Calculated results with some random noise added

According to approximate HSE06 hybrid DFT, Mg on Si's site next to a vacancy of Si in 4H-SiC (P63mc) (remark: Mg_Si–v_Si(-3) can rearrange into a lower defect; Mg_Si–v_Si can rearrange into a lower defect; v_Si can rearrange into a lower defect) has an association energy for Mg_Si^-2 + V_Si^-1 -> (Mg_Si-V_Si)^-3 (positive means attraction) of -1.21 eV.

According to approximate HSE06 hybrid DFT, La at the Hf position paired with W at the Hf position in ordered Hf0.5Zr0.5O2 (Pc, monoclinic) (ordered arrangement of the alloy atoms) (remark: some electrons of La_Hf–W_Hf(-4) may be the host's own) has an ε(-2/-4) − E_v of 5.01 eV.